Estimates, from a fitted model

# ML-estimated band gap energy [eV]; ML-estimated highest phonon frequency [cm⁻¹]; ML-estimated volume per atom [Å³]; ML-estimated static dielectric constant; ML-estimated thermal conductivity k [W/(m K)]
tetragonal Cs₂SI₆ [P4/mnc], 1.61 255 41.9 8.4 0.53
AgBaMg₂F₇, 5.75 548 13.42 8.8 1.28
tetragonal Hg₂HfSe₂O₂ [I4/mmm], 1.69 600 20.0 25.2 0.94
Nd₂Be₃Si₆O₁₈, 7.71 1157 11.73 7.5 3.07
FeAsSe₃, 0.78 313 22.7 15.4 3.13
Ba(AgSe)2, 1.63 163 25.9 14.3 0.64
HgCr1.8Sn0.2Se4, 0.68 283 22.6 17.8 1.42
Ba₃LaNb₂.₉Ta₀.₁O₁₂, 4.07 851 14.69 48.1 1.06